# Values estimated by a neural network for materials that may not exist

[ML-r2SCAN+rVV10] a-ZrWSiON (14.7 at.% Zr, 12.3 at.% W, 3.7 at.% Si, 61 at.% O and 8.3 at.% N) (remark: a learned potential made the glass): mass per unit volume = 5.62 g/cc
[ML-r2SCAN+rVV10] a-HfNbON (32 at.% Hf, 5.6 at.% Nb, 31.2 at.% O and 31.2 at.% N) (remark: a learned potential made the glass): mass per unit volume = 9.40 g/cc
[ML-r2SCAN+rVV10] amorphous Ag69Sr31 oxide (remark: a learned potential made the glass): mass per unit volume = 6.46 g/cc
[ML-r2SCAN+rVV10] amorphous Sn63Al23In14 oxide (remark: a learned potential made the glass): mass per unit volume = 6.07 g/cc